Estimated by a model fitted to DFT

Calculations on TiIr3(100) (Pm-3m) covered by Zr(10-10) (P6_3/mmc) with ML-r2SCAN+rVV10 yield an interface separation energy of 5.9 J/m2.